At the ML-r²SCAN level, a hafnium contact to AlGaN2(000-1) shows an interface energy of -2.83 J/m^2.